About these data: all values are estimated by a machine-learned model of the named method and are neither calculated nor measured. Some random noise has been added.

The table lists the estimated r2SCAN dopant segregation energy (best interface site relative to the semiconductor interior, negative if the interface is preferred) for the H interstitial located at the Si(110)/YGe boundary (remark: an idealized interface) as about -1.5 eV.
Our estimated r2SCAN estimate of the segregation energy (final minus initial energy as the dopant leaves the semiconductor interior for the best interface site) for an extra Cr atom between lattice sites located at the Si(111)/YS boundary (remark: an idealized interface) is -0.50 eV.
Within estimated r2SCAN, the bulk-to-interface transfer energy (dopant energy at the best interface site minus that in the semiconductor) for substitutional S at the interface of Ti2Cu3 (relaxed from COD 1525232) on Si(110) (remark: an idealized interface) comes to -2.65 eV.
The energy of segregation (dopant at the optimal interface site minus dopant in the semiconductor) obtained with estimated r2SCAN for an interface between Er5Si3 (Mn5Si3 type) and Si(001) containing one Mo atom in an interstitial position (remark: an idealized interface) is -2.6 eV.
